compound	space group	case	functional	remark	result
orthorhombic MnSn2Sb3	Pmm2	-	ML-r²SCAN	-	site magnetic moment (max.) 4.1 Bohr magnetons
orthorhombic Sc5YAl6	Immm	-	ML-r²SCAN	-	real part of the relative permittivity at 633 nm -1.2
monoclinic Cs3CuAl2Se6	C2/m	-	ML-r²SCAN+rVV10 shifted to the HSE06 gap	-	optical absorption edge at 10 μm⁻¹ (direct transitions only) 1.58 eV
rhombohedral TiMoC2	R-3m	neutral Mo-site vacancy, Mo-rich conditions	ML-r²SCAN	-	net moment change 0.01 Bohr magnetons
orthorhombic VRuNi4	Cmmm	-	ML-r²SCAN	-	average interband contribution to Im(ε) in the 800–2500 nm range 72.8
Fm-3m CaF2(111) on I222 Ag2BaSnSe4(010)	-	-	ML-r²SCAN+rVV10	-	shortest interatomic distance across the interface 2.70 Å
triclinic ZnInBiTeS6	P-1	-	ML-r²SCAN shifted to the HSE06 gap	-	refractive index n (λ → ∞) 3.02
SrTl2(As2O7)2	P-1	-	ML-r²SCAN	-	effective hole mass for density of states calculations 6.7 mₑ
monoclinic EuGe	C2/m	(0 0 1) surface plane	ML-r²SCAN	-	isotropic surface stress f (tensile positive) 0.62 N/m
monoclinic Pd4In	C2/m	-	ML-r²SCAN	-	elastic tensor component C13 118 GPa
monoclinic Na3LaZn3RhAuO7	C2/c	-	ML-r²SCAN+rVV10	-	estimated minimum direct band gap 1.40 eV
tetragonal ScSe3	P-421m	-	ML-r²SCAN+rVV10	-	hole eff. mass (c direction) 3.3 mₑ
Ni8Rh2Ag	C2/m	-	ML-r²SCAN	-	reflectance at 450 nm 66.6 %
tetragonal PdMn8	I4/mmm	-	ML-r²SCAN	-	elastic tensor component C66 54.7 GPa
orthorhombic Lu10O10Te3SCl2	Pmn21	-	ML-HSE06	-	estimated minimum direct band gap 2.24 eV
monoclinic C12H14AgF6N6P	C2/c	-	ML-r²SCAN+rVV10 shifted to the HSE06 gap	-	birefringence at 589 nm 0.36
monoclinic Ca3In4As2	C2/m	-	ML-r²SCAN+rVV10	-	electronic density of states at the Fermi level N(EF) 0.171 per eV per atom
La2YScS6	P-1	-	ML-r²SCAN	-	average LO phonon energy 36.8 meV
orthorhombic Ta2Pd3Se8	Pbam	Nb substituting for Ta	ML-HSE06	further charges may be stable	(1+/0) level's depth below the conduction band minimum 1.07 eV
orthorhombic BaBeC2O6	Aem2	-	ML-r²SCAN	-	effective hole mass for density of states calculations 4.9 mₑ
tetragonal CaIrPtO6	I4mm	-	ML-r²SCAN	-	Poisson's coefficient ν 0.328
La5Bi6Sb4	Cm	-	ML-r²SCAN	-	T_vis of a 10 nm film 24.1 %
monoclinic C14H12Br2SnN2O4	C2/c	-	ML-r²SCAN+rVV10	-	hole eff. mass (c direction) 3.0 mₑ
hexagonal NbSmTeS	P63mc	-	ML-r²SCAN	-	imaginary part of the dielectric constant due to interband transitions at 3 eV 10.0